These calculated values have been blurred a little, so none is exact

wurtzite AlN, Ca on Al's site next to Zn on Al's site by approximate HSE06 => -1/-2 transition level relative to the CBM (downward) 3.57 eV
sapphire (Al2O3), O monovacancy next to a single Ga atom replacing Al by approximate HSE06 => distance of the 0/-1 level below the conduction band 0.66 eV
hexagonal La2O3, Al on La's site by approximate HSE06 => energy of the 0/-1 transition below the conduction band bottom 0.46 eV
wurtzite ZnO, Na_Zn-S_O complex by approximate HSE06 => distance of the +1/-1 level below the conduction band 1.87 eV
polar orthorhombic HfO2, Zr_Hf-V_O pair by approximate HSE06 => transition level below conduction band (+2/+1) 2.05 eV
α-quartz SiO2, B in place of one Si atom paired with C on the O site by approximate HSE06 => E_C − ε(-1/-2) 1.32 eV
sinoite (Si2N2O), nearest-neighbor pair of O at a N site and N at an O site by approximate HSE06 => transition level below conduction band (+1/0) 5.48 eV
monoclinic ZrO2, Hf_Zr substitution paired with magnesium in place of one zirconium atom by approximate HSE06 => E_C − ε(0/-2) 3.89 eV